Estimated by a model fitted to DFT

ZnTe [F-43m], Se migration by the interstitial mechanism, zinc-blende, charge +2 by ML-r2SCAN -> migration barrier 0.8 eV
HfSiO4 [I41/amd], interstitial Mn diffusion, zircon-type, charge 0 by ML-HSE06 -> rate-limiting migration barrier 0.62 eV